Values estimated by a neural network for known or invented materials:

formula  symmetry  system  method  remark  result
a-SiO2/a-HfO2 interface with C–La oxide interlayer (cation ratio 75:25)  -  -  ML-r2SCAN  a learned potential made the glass; this method failed a lab check; the HfO2 is largely crystalline  ΔVT -0.660 V
HfSnO4  Cmmm  interstitial H  ML-r2SCAN with HSE06 band edges  further charges may be stable  (+/0) CTL above the VBM 3.98 eV
Fe/H-terminated diamond(111)  -  -  ML-r2SCAN with HSE06 band edges  this method failed a lab check  ΦBn 4.73 eV
(11-1)-oriented Bi1 Se3 Tm1 surface  P21/m  -  ML-RPBE  -  RPBE adsorption energy of O 1.03 eV
As1 I1 La4 O4  C2/m  -  ML-r2SCAN  -  optical dielectric constant calculated with r2SCAN 6.12
TaB(101)/NiAl(110) interface  -  -  ML-r2SCAN+rVV10  this method failed a lab check  reversible work per unit area to separate the interface into two free surfaces 3.60 J/m^2
(010)-oriented Ga2 O6 Sr3 surface  P1  -  ML-r2SCAN  -  ionisation energy 4.39 eV
Ti(0001) contact to 1L-arsenene  -  -  ML-r2SCAN+rVV10  -  work of adhesion W_adh for rigid separation 4.20 J/m^2
SrRh2O4  Pmmn  Rh on Sr's site  ML-DD-RSH-CAM  further charges may be stable  (0/−) CTL above the VBM 2.55 eV
ScZrOs2  Fm-3m  (111) surface  ML-r2SCAN  -  γ_surf 2.74 J/m^2
Au4 La3 Ni3 Sn7  P4/nmm  -  ML-r2SCAN  -  plasma energy ħω_p 3.95 eV
Si44B31Al25 glass  -  -  ML-r2SCAN  a learned potential made the glass; the modulus is about 15% above a fully relaxed glass's  elastic modulus (E) 116 GPa
Ag9 Gd2 Hg6 In5 Pd2  Cmcm  -  ML-r2SCAN  -  plasma energy ħω_p 4.12 eV
(100)-oriented Al2 Si1 surface  Pnma  -  ML-r2SCAN  -  workfunction 4.27 eV
PtCoO2/GaN(10-10)  -  -  ML-r2SCAN with HSE06 band edges  this method failed a lab check  ΦBn 1.47 eV
TlCoSbMoF10  I-4m2  -  ML-HSE06  -  electronic dielectric constant 2.55